Properties predicted by machine learning for materials that may not exist (not calculations).

- RuPd3Mn2 (Cmmm): ML-r²SCAN transverse sound velocity 2.66 km/s
- ordered CdTe₀.₇₅Se₀.₂₅ (Cm, No. 8): ML-r²SCAN transverse sound velocity 1.56 km/s
- Dy₃Zr₃HfN (R3m, No. 160): ML-r²SCAN transverse sound velocity 2.34 km/s
- TlSc₃C (Pm3̄m, No. 221): ML-r²SCAN transverse sound velocity 3.85 km/s
- MoCo3Al2 (P4/mmm): ML-r²SCAN transverse sound velocity 4.09 km/s
- TmAuW2O8 (P2/c): ML-r²SCAN transverse sound velocity 1.90 km/s
- Zn2AgSn (P4/mmm): ML-r²SCAN transverse sound velocity 1.26 km/s
- Cd₃Tb (P6₃/mmc, No. 194): ML-r²SCAN transverse sound velocity 1.51 km/s
- C16H12I2N4 (P21/c): ML-r2SCAN+rVV10 transverse sound velocity 1.53 km/s
- ZrCuMgN (P4/nmm, No. 129): ML-r²SCAN transverse sound velocity 3.40 km/s
- Zn₃TeSe₂ (Imm2, No. 44): ML-r2SCAN+rVV10 transverse sound velocity 2.28 km/s
- BiNiO₅V (P1̄, No. 2): ML-r²SCAN transverse sound velocity 2.58 km/s